Surrogate-model predictions

compound & method & work of separation [J/m²] \\
\hline
Pd$_{3}$Te$_{2}$(010)/PdAs$_{2}$(110) stack & ML-estimated r²SCAN+rVV10 & 1.56 \\